Machine-learning estimates, not calculations

ML-predicted r²SCAN+rVV10 gives CuBSe<sub>2</sub>(110) with an AgGaTe<sub>2</sub>(103) overlayer an ideal work of separation of 0.43 J/m2.
ML-predicted r²SCAN+rVV10 gives Ga(010)/Al-ended 211 MAX-structured Ta<sub>2</sub>AlC(0001) (remark: this method has passed no lab check, and failed one on pairs that react) an ideal work of separation of 2.36 J/m2.
ML-predicted r²SCAN+rVV10 predicts that LiTl(111) with an YPt<sub>2</sub>(111) overlayer has an ideal work of separation of 2.08 J/m2.
ML-predicted r²SCAN+rVV10 predicts that Cd(10-10) with an YGe(010) overlayer has an ideal work of separation of 1.57 J/m2.
ML-predicted r²SCAN+rVV10 gives SiGe(110) with a WC(10-11) overlayer (remark: this method failed a lab check: work of separation) an ideal work of separation of 3.24 J/m2.
ML-predicted r²SCAN+rVV10 predicts that ScS(100) with a Ti<sub>2</sub>AlC(0001) overlayer has an ideal work of separation of 2.53 J/m2.
ML-predicted r²SCAN+rVV10 gives Pm-3m Ni3Ge(100) on I41/amd YSi2(001) an ideal work of separation of 4.67 J/m2.
ML-predicted r²SCAN+rVV10 predicts that SrN<sub>6</sub>(001) with a TaN(11-20) [P-62m] overlayer (remark: this method failed a lab check: work of separation) has an ideal work of separation of 0.59 J/m2.
ML-predicted r²SCAN+rVV10 predicts that HfRu(110) with a PdSi(011) overlayer has an ideal work of separation of 3.73 J/m2.
ML-predicted r²SCAN+rVV10 predicts that GaP(100) with an Ag(100) overlayer (remark: this method failed a lab check: work of separation) has an ideal work of separation of 1.31 J/m2.
ML-predicted r²SCAN+rVV10 predicts that IrGe<sub>4</sub>(10-10) with a TaNi<sub>2</sub>(001) overlayer has an ideal work of separation of 3.25 J/m2.
ML-predicted r²SCAN+rVV10 gives Sr<sub>3</sub>BiN(110) with a Zr<sub>5</sub>Te<sub>4</sub>(100) overlayer (remark: this method failed a lab check: work of separation) an ideal work of separation of 0.49 J/m2.
ML-predicted r²SCAN+rVV10 gives Y(0001)/rutile-structured SnO<sub>2</sub>(100) (remark: this method failed a lab check: a work of adhesion's change between two substrates) an ideal work of separation of 5.9 J/m2.
ML-predicted r²SCAN+rVV10 predicts that tetragonal BaTiO<sub>3</sub>(110) with a Ta<sub>2</sub>GaC(0001) overlayer (remark: this method failed a lab check: work of separation) has an ideal work of separation of 2.25 J/m2.
ML-predicted r²SCAN+rVV10 predicts that Pm-3m YMg(111) on P63mc GaN(10-10) (remark: this method failed a lab check: work of separation) has an ideal work of separation of 2.42 J/m2.
ML-predicted r²SCAN+rVV10 gives Pt(111) with a bcc W(100) overlayer an ideal work of separation of 5.85 J/m2.
ML-predicted r²SCAN+rVV10 predicts that Re(0001) on Ta2O5(110) (B-type pentoxide structure) (remark: this method failed a lab check: a work of adhesion's change between two substrates) has an ideal work of separation of 1.64 J/m2.
ML-predicted r²SCAN+rVV10 gives Ca<sub>4</sub>As<sub>2</sub>O(101) with a RuO<sub>2</sub>(100) overlayer (remark: this method failed a lab check: work of separation) an ideal work of separation of 1.84 J/m2.
ML-predicted r²SCAN+rVV10 gives Pd<sub>2</sub>Si(11-21) with a LaZn<sub>5</sub>(0001) overlayer an ideal work of separation of 2.82 J/m2.
ML-predicted r²SCAN+rVV10 predicts that Ti<sub>2</sub>O(01-11) with a Sm(0001) overlayer has an ideal work of separation of 2.45 J/m2.
ML-predicted r²SCAN+rVV10 gives P63mc Ru7B3(10-10) on Ibam Ba2ZnSb2(010) (remark: this method failed a lab check: work of separation) an ideal work of separation of 1.8 J/m2.
ML-predicted r²SCAN+rVV10 predicts that GaSb(100) with a VP(10-10) overlayer (remark: this method failed a lab check: work of separation) has an ideal work of separation of 1.6 J/m2.
ML-predicted r²SCAN+rVV10 gives CuS<sub>2</sub>(110) with an In(101) overlayer an ideal work of separation of 1.01 J/m2.
ML-predicted r²SCAN+rVV10 predicts that Ag(111) with a SrTl(110) overlayer has an ideal work of separation of 1.64 J/m2.